Within ML-r2SCAN+rVV10, Ba2Y2S5 (Cm) is found to have a formation energy per atom of -2.45 eV/atom.

The (102) surface of SnCdLi2S4 (I-42m) was studied in an ML model of the study of adsorption in HSE06 (starting from r2SCAN+rVV10's structures), where its S adsorption energy (HSE06) equals 0.62 eV.

InN(10-10) (P63mc)/CuGaS2(101) (I-42d) was studied in ML-r2SCAN+rVV10 with HSE06 band edges, where its valence-band edge of the film above that of the substrate equals -0.40 eV.

A dilute Cu solute in Sn (I41/amd) was studied in ML-DFT-r2SCAN, where its E_sol relative to the pure solute element equals 0.75 eV.

the junction between Ga0.5In0.5As and In0.875Al0.125As0.1875P0.8125 (substrate: GaSb(001)) was studied in ML-HSE06+SOC (remark: this method failed a lab check), where its valence-band edge of the first layer above that of the second layer equals 0.35 eV.

Within ML-DD-RSH-CAM, a Sn-for-In substitution in In2SrO4 (P21/m) (remark: further charges may be stable) is found to have a (1+/0) level relative to the valence band maximum of 5.07 eV.

Within ML-r2SCAN with HSE06 band edges, a Si-for-In substitution in ordered In1.5Ga0.5O3 (R-3) (remark: further charges may be stable) is found to have a (1+/0) level relative to the valence band maximum of 2.96 eV.

Within ML-DFT-r2SCAN, the (100) surface of Ga4TaZr (C2/m) is found to have a surface energy σ of 1.41 J/m2.

a-Ba0.53Si0.47OxNy (N/(N+O) = 0.48) was studied in ML-r2SCAN+rVV10 (remark: a learned potential made the glass), where its mass density equals 4.58 g cm⁻³.

Within ML-DFT-r2SCAN, HfK2F6 (P-3m1) is found to have a predicted band gap of 7.71 eV.

Ba2YCl7 (P21) was studied in ML-r2SCAN+rVV10, where its mh equals 6.0 m_e.

Within ML-DFT-r2SCAN, La3Mg5Sn3Au10 (I-4m2) is found to have a bulk modulus B0 of 84 GPa.

Within ML-r2SCAN+rVV10, 1L-MoSi2N4 in contact with RuO2(110) is found to have an unrelaxed work of separation W_sep of 0.39 J/m2.

the junction between InP0.5625As0.4375 and InP0.0625As0.9375 (substrate: InAs0.75P0.25(001)) was studied in ML-HSE06+SOC (remark: this method failed a lab check), where its valence-band edge of the first layer above that of the second layer equals -0.18 eV.

Within ML-DFT-r2SCAN, a neutral Mg vacancy in Mg2CdS3 (Fdd2) (Mg-rich) is found to have an E_form of 6.18 eV.

Within ML-DFT-r2SCAN, the (110) surface of Ga2ZnGeN4 (Pmn21) is found to have an E_vac − E_VBM of 5.82 eV.